Surrogate-model predictions

## film of nickel(111) on CoGa(110)
ML-estimated r2SCAN+rVV10 results
ideal work of separation: 3.93 J/m^2

## film of nickel(110) on rhombohedral barium titanate (11-20)
ML-estimated r2SCAN+rVV10 results
remark: this method failed a lab check: work of separation
ideal work of separation: 1.4 J/m^2

## Cmcm ScGe2(021) on Pm-3m MgPd(111)
ML-estimated r2SCAN+rVV10 results
ideal work of separation: 2.89 J/m^2

## Cmcm Fe3Al2Si4(001) on Pm-3m AuZn(110)
ML-estimated r2SCAN+rVV10 results
ideal work of separation: 2.74 J/m^2

## film of Nb5B6(010) on zirconium nitride (100)
ML-estimated r2SCAN+rVV10 results
ideal work of separation: 5.53 J/m^2

## film of gold(100) on thorium monotelluride (110)
ML-estimated r2SCAN+rVV10 results
ideal work of separation: 2.36 J/m^2

## film of silver(110) on Mo3Ga(110)
ML-estimated r2SCAN+rVV10 results
ideal work of separation: 3.32 J/m^2

## Pm-3m BaNbO3(100) on Pm-3m LaPb3(110)
ML-estimated r2SCAN+rVV10 results
ideal work of separation: 1.51 J/m^2

## film of molybdenum monocarbide (10-10) on tin selenide (010) [Cmcm]
ML-estimated r2SCAN+rVV10 results
remark: this method failed a lab check: work of separation
ideal work of separation: 0.93 J/m^2

## film of titanium carbide (100) on LiAlSi(100)
ML-estimated r2SCAN+rVV10 results
remark: this method failed a lab check: work of separation
ideal work of separation: 2.33 J/m^2

## film of Pd3Sn(100) on ThRh3(100)
ML-estimated r2SCAN+rVV10 results
ideal work of separation: 4.43 J/m^2

## film of hexagonal cobalt(0001) on gadolinium niobate (110)
ML-estimated r2SCAN+rVV10 results
remark: this method failed a lab check: work of separation
ideal work of separation: 1.03 J/m^2

## film of YbIn(111) on silicon carbide (111)B [F-43m]
ML-estimated r2SCAN+rVV10 results
remark: this method failed a lab check: work of separation
ideal work of separation: 2.81 J/m^2

## film of Zr2Ni(211) on VRh3(100)
ML-estimated r2SCAN+rVV10 results
ideal work of separation: 4.92 J/m^2

## film of divanadium carbide (110) on palladium monotelluride (10-10)
ML-estimated r2SCAN+rVV10 results
ideal work of separation: 3.48 J/m^2

## film of hexagonal niobium nitride (10-10) on SrMg(100)
ML-estimated r2SCAN+rVV10 results
ideal work of separation: 2.12 J/m^2

## film of dititanium carbide (111) on Cu3Al(100)
ML-estimated r2SCAN+rVV10 results
ideal work of separation: 4.15 J/m^2

## film of tantalum(100) on Ca3VN3(001)
ML-estimated r2SCAN+rVV10 results
remark: this method failed a lab check: work of separation
ideal work of separation: 3.05 J/m^2

## film of tungsten monoboride (112) on cubic gallium nitride (100)
ML-estimated r2SCAN+rVV10 results
remark: this method failed a lab check: work of separation
ideal work of separation: 4.69 J/m^2

## F-43m AlP(111)B on Fm-3m Li2Te(111)
ML-estimated r2SCAN+rVV10 results
ideal work of separation: 0.46 J/m^2

## film of β-W(100) on Mo5Ge3(110)
ML-estimated r2SCAN+rVV10 results
ideal work of separation: 5.01 J/m^2

## C2/m Ga4GeO8(001) on Pm-3m RbCaF3(110)
ML-estimated r2SCAN+rVV10 results
ideal work of separation: 1.4 J/m^2

## film of Ir3Ge7(110) on copper germanium telluride (121)
ML-estimated r2SCAN+rVV10 results
ideal work of separation: 1.46 J/m^2

## Fd-3m PrPt2(100) on R-3 YI3(0001)
ML-estimated r2SCAN+rVV10 results
remark: this method failed a lab check: work of separation
ideal work of separation: 0.63 J/m^2